Surrogate-model predictions

We ran surrogate r²SCAN+rVV10 on tetragonal LaCuOSe (100) covered by tetragonal BaNb7O9 (001) (remark: this method failed a lab check: work of separation) and found that its work of separation is 1.38 J/m².
We ran surrogate r²SCAN+rVV10 on cubic CeO2 (111) covered by cubic Si (100) and found that its work of separation is 1.87 J/m².
When orthorhombic Pb3O4 (100) covered by rhombohedral GaF3 (10-14) is calculated with surrogate r²SCAN+rVV10, the work of separation is 1 J/m².
We ran surrogate r²SCAN+rVV10 on Pm-3m Ni3Si(100) on Pm-3m Ca3PN(100) (remark: this method failed a lab check: work of separation) and found that its work of separation is 2.15 J/m².
We ran surrogate r²SCAN+rVV10 on orthorhombic Cu2GeTe3 (010) covered by β-Ta2N (10-10) and found that its work of separation is 2.25 J/m².
When Cu(111) on CoSi2(110) (fluorite structure) is calculated with surrogate r²SCAN+rVV10 (remark: this method has passed no lab check, and failed one on pairs that react), the work of separation is 3.18 J/m².
We ran surrogate r²SCAN+rVV10 on monoclinic Nb2Se (001) covered by cubic Mo3Si (100) and found that its work of separation is 2.19 J/m².
We ran surrogate r²SCAN+rVV10 on ε-GaSe (0001) covered by hexagonal Nb4AlC3 (0001) (remark: this method failed a lab check: work of separation) and found that its work of separation is 1.32 J/m².
When orthorhombic Li2PdO2 (011) covered by hexagonal WC (11-20) is calculated with surrogate r²SCAN+rVV10 (remark: this method failed a lab check: work of separation), the work of separation is 1.33 J/m².
We ran surrogate r²SCAN+rVV10 on trigonal La2O3 (01-11) covered by cubic ThN (100) (remark: this method failed a lab check: work of separation) and found that its work of separation is 1.56 J/m².
When monoclinic MgGeO3 (110) covered by cubic LiCl (100) is calculated with surrogate r²SCAN+rVV10, the work of separation is 0.49 J/m².
We ran surrogate r²SCAN+rVV10 on Ibam V6Si5(010) on Pm-3m LaPb3(100) and found that its work of separation is 2.04 J/m².